Learned estimates of DFT results for real and hypothetical materials (not simulated directly)

Crystal & Space group & Functional & Result \\
\hline
tetragonal BeBrF & P4/nmm & ML-r²SCAN and r²SCAN+rVV10 & optical dielectric constant 2.66 \\
Ca2NaCuF8 & P-1 & ML-DFT-HSE06 & optical dielectric constant 2.29 \\
monoclinic rubidium hafnium oxide Rb$_2$Hf$_2$O$_5$ & C2/m & ML-DFT-r2SCAN & high-frequency dielectric constant ε$_∞$ (r2SCAN) 3.16 \\
monoclinic ZnLi$_2$GeS$_4$ & Pc & ML-DFT-HSE06 & optical dielectric constant 4.41 \\
trigonal sodium nickel oxide Na$_{14}$Ni$_2$O$_9$ & P-3 & ML-r²SCAN+U and HSE06 & optical dielectric constant 2.80 \\
TlYTe2 & P21/m & ML-r²SCAN and r²SCAN+rVV10 & optical dielectric constant 9.3 \\
orthorhombic lanthanum thulium sulfide LaTmS$_3$ & Pnma & ML-DFT-HSE06 & optical dielectric constant 6.41 \\
Ba2NbO(AsO4)2F & I4mm & ML-DFT-r2SCAN & optical dielectric constant 3.16 \\
tetragonal FeSiMoO$_6$ & P4$_2$nm & ML-DFT-r2SCAN & high-frequency dielectric constant ε$_∞$ (r2SCAN) 6.83 \\
triclinic FeZnAsPO$_7$ & P-1 & ML-HSE06, on the structure from r²SCAN+U & optical dielectric constant 3.09 \\
orthorhombic cesium silver palladium oxide Cs$_2$AgPdO$_4$ & Amm2 & ML-DFT-HSE06 & optical dielectric constant 4.08 \\
orthorhombic cesium lead oxide Cs$_2$PbO$_3$ & Pmma & ML-DFT-r2SCAN & optical dielectric constant 3.59 \\
AlGaSbP & P-1 & ML-DFT-r2SCAN & optical dielectric constant 10.4 \\
monoclinic strontium tin oxide SrSnO$_2$ & P2$_1$/c & ML-DFT-r2SCAN & high-frequency dielectric constant ε$_∞$ (r2SCAN) 4.80 \\
tetragonal Zn$_4$V$_4$Al$_6$TiO$_{23}$ & P-4 & ML-r²SCAN+U and HSE06 & optical dielectric constant 3.93 \\
monoclinic silver nickel manganese sulfide Ag$_2$NiMn$_2$S$_6$ & C2/m & ML-DFT-r2SCAN & optical dielectric constant 13.5 \\